# Values estimated by a neural network for known or invented materials

ML-r2SCAN on a learned potential's paths run on Cs2KMoOF5 in I4mm, Cs migration by the vacancy mechanism, charge: 2, path: the easiest finished: migration energy = 0.8 eV
ML-r2SCAN+rVV10 run on Ru(10-10)/1L-BiOCl junction finished: unrelaxed interfacial cleavage energy = 0.7 J m-2
ML-DFT-r2SCAN run on ZrRuSi on an InP(110) substrate finished: interfacial energy γ = 0.6 J m-2
ML-r2SCAN+rVV10 run on glassy Si₀.₈₇Ta₀.₁₃O₁.₆₃₃N₀.₂₈₈ (remark: a learned potential made the glass) finished: ΔE_form = -2.6 eV/atom
ML-r2SCAN+rVV10 with HSE06 band edges run on Ni₃Se₂(10-11)/trigonal PdS₂(0001) contact (remark: this method failed a lab check) finished: Schottky barrier Φn = 0.3 eV
ML-r2SCAN+rVV10 run on Rb2Cr2TiSe6 in C2/m finished: estimated electronic band gap = 0.8 eV
ML-r2SCAN+rVV10 run on monoclinic SnAl₂CaAs₄ in C2, no. 5 finished: effective mass (holes) = 0.5 m_e
ML-DFT-r2SCAN run on LuSi on a ZnTe(001) substrate finished: interfacial energy γ = 0.1 J m-2
ML-DFT-r2SCAN run on orthorhombic TiMgN₂ in Pnma, no. 62, for T = 300 K finished: phonon thermal conductivity of the isotopically pure crystal = 19 W/(m K)
ML-DFT-r2SCAN run on monoclinic ordered Sr₀.₅Ca₀.₅Sn in P2₁/m, no. 11, (001)-oriented surface finished: surface formation energy = 0.6 J m-2
ML-DFT-r2SCAN run on hexagonal Cr₇ScAs₆ in P6₂22, no. 180 finished: estimated electronic band gap = 0.0 eV
ML-r2SCAN, with HSE06's ε∞ run on tetragonal Mo₂AgLaO₈ in I-4, no. 82 finished: static dielectric constant κ = 14
ML-DFT-r2SCAN run on YRh3K in Pm-3m, (211) surface finished: surface formation energy = 0.9 J m-2
ML-r2SCAN+rVV10 run on amorphous Y59Si37B4 oxynitride with 35% N (remark: a learned potential made the glass) finished: ΔE_form = -2.8 eV/atom
ML-DFT-HSE06 run on triclinic PtKFrS₂ in P-1, no. 2 finished: high-frequency dielectric constant = 4.7
ML-DFT-r2SCAN run on trigonal CoCdAsO₆ in P-31c, no. 163 (remark: without LO-TO splitting) finished: maximum zone-center phonon frequency (no LO-TO splitting) = 737 cm-1
ML-DFT-r2SCAN run on orthorhombic AlGaSc in Pnma, no. 62 finished: E_f = -0.6 eV/atom
ML-HSE06 + SOC run on InP/AlAs heterojunction, (001) orientation, at the in-plane lattice constant of In₀.₇₅Al₀.₂₅As (remark: this method failed a lab check) finished: conduction band offset Ec(AlAs) − Ec(InP) = 0.3 eV
ML-DFT-HSE06 run on tetragonal IrBe₂AgSe₄ in I-42m, no. 121 finished: E_f = -0.5 eV/atom
ML-r2SCAN with HSE06 band edges run on triclinic VAg₂RbSe₃S in P1, no. 1, vanadium-site vacancy, at the chemical potential limit most favorable to the defect (remark: further charges may be stable) finished: formation energy with the Fermi level at midgap = 1.4 eV
ML-r2SCAN+rVV10 run on monoclinic Sc₅AsTe₅ in C2/m, no. 12, (31-3)-oriented surface finished: surface formation energy = 0.6 J m-2
ML-r2SCAN+rVV10 run on glassy P₉S₈Se₈₃ (remark: a learned potential made the glass) finished: mass density = 3.9 g/cm³
ML-DFT-r2SCAN run on rhombohedral ordered Ba₀.₅Ca₀.₅SiAg₂ in R-3, no. 148 finished: plasma energy = 2.9 eV
ML-DFT-r2SCAN run on Zr6CuTe2 in P-62m finished: plasma energy = 2.5 eV